Surrogate-model predictions for materials that may not exist.

ML-G0W0 with spin-orbit coupling run on Cs1 Li2 S2 Se2 V1 (P2) finished: predicted band gap = 2.99 eV
ML-HSE06 hybrid DFT run on Ba3 O5 Rh1 (P4/mbm) finished: predicted band gap = 1.24 eV
ML-HSE06 hybrid DFT run on Li14Lu4Ta3Sb3O28 (P1) finished: predicted band gap = 5.34 eV
ML-HSE06 hybrid DFT run on Ba3Cd2Hf4O13 (Cmc21) finished: predicted band gap = 4.55 eV
ML-HSE06 hybrid DFT run on Co1 Ge1 P1 (P21/c) finished: predicted band gap = 0.00 eV
ML-HSE06 hybrid DFT run on N7 O19 Sc9 Si7 Tc1 (Cm) finished: predicted band gap = 2.85 eV
ML-GW (G₀W₀@r²SCAN) run on Ni1 O6 Pt2 Zn1 (Cmmm) finished: predicted band gap = 1.70 eV
ML-HSE06 hybrid DFT run on Cs2 H4 Pt1 (P42/mnm) finished: predicted band gap = 4.36 eV
ML-HSE06 hybrid DFT run on Ca2 Mg1 O6 Ru1 (C2/m) finished: predicted band gap = 0.12 eV
ML-DD-RSH-CAM with spin-orbit coupling run on Ba2TiVBi3Ir9S24 (P-3m1) finished: predicted band gap = 1.21 eV
ML-HSE06 hybrid DFT run on Ba1 Cs2 H6 Sr1 (P21/c) finished: predicted band gap = 3.66 eV
ML-HSE06 hybrid DFT run on Cl2 F8 Sr1 (I-4) finished: predicted band gap = 5.45 eV